Surrogate-model predictions

zinc-blende SiC, 1NN complex of a single Cu interstitial with a single Ag atom replacing Si | surrogate HSE06 | binding energy, neutral complex from neutral partners 2.58 eV
m-ZrO2, C interstitial next to the Ta-on-Zr substitution | ML-HSE06 | fixed-charge binding energy (q = +1) 0.33 eV
theta-Al2O3 (C2/m), Fe_Al substitution beside substitutional F on the O sublattice | surrogate HSE06 (remark: shallow levels aren't counted) | ε(-1/-2) measured down from the conduction band edge 0.18 eV
wurtzite GaN, Nb on Ga's site next to Ti on Ga's site | ML-HSE06 | reaction energy gain for Nb_Ga(+1) + Ti_Ga(+1) → Nb_Ga–Ti_Ga(+2) -0.27 eV
monoclinic HfO2, Na on Hf's site next to interstitial N | ML-estimated HSE06 | binding energy (Fermi level at the conduction band's bottom) -1.28 eV
Hf0.5Zr0.5O2 in hafnia's polar orthorhombic form, with Hf and Zr in alternate (001) planes, complex of N on the O sublattice and Zn on the Hf sublattice at nearest-neighbour separation | ML-HSE06 | binding energy (positive if they attract) (N_O(+3) + Zn_Hf(-2) → N_O–Zn_Hf(+1)) 2.51 eV
Ge (Fd-3m), interstitial K diffusion, diamond-cubic, charge +1 | ML-estimated HSE06 | migration enthalpy 1.3 eV
β-Ga2O3, nearest-neighbor pair of a cobalt interstitial and zinc at a gallium site | ML-predicted HSE06 (remark: shallow levels aren't counted) | +2/+1 level below the conduction band minimum 3.78 eV
α-quartz SiO2, complex of a chromium atom at an interstitial site and a fluorine interstitial | ML-estimated HSE06 | binding energy (positive if they attract) (Cr_i(+2) + F_i(-1) → Cr_i–F_i(+1)) 3.08 eV
zinc-blende GaAs (F-43m), Cl_As-Si_Ga pair | ML-predicted HSE06 | fixed-charge binding energy for Cl_As(+2) + Si_Ga(+1) → Cl_As–Si_Ga(+3) -0.8 eV
SiGe (F-43m), barium migration by the interstitial mechanism, ordered zinc-blende, charge +2 | surrogate HSE06 | activation energy for migration 1.6 eV
bixbyite scandium sesquioxide, complex of strontium on the scandium site and interstitial vanadium | ML-predicted HSE | pairing energy for Fermi level in the middle of the gap (positive if bound) 0.73 eV
LaAlO3, interstitial H atoms carrying total charge -1, rhombohedral | ML-estimated HSE06 | kinetic barrier to long-range diffusion 0.96 eV
CuAu-I ordered InGaAs2, complex of germanium at an indium site and a tin atom occupying a gallium site, an ordered alloy | estimated HSE06 | charge-neutral pair binding energy -0.27 eV
c-Si, Mn on Si's site next to S on Si's site | ML-HSE06 | energy gain upon Mn_Si(0) + S_Si(+1) → Mn_Si–S_Si(+1) 1.57 eV
bixbyite In2O3, Cu on In's site next to F on O's site | estimated HSE06 | binding energy (positive if they attract) (Fermi level at mid-gap) 0.85 eV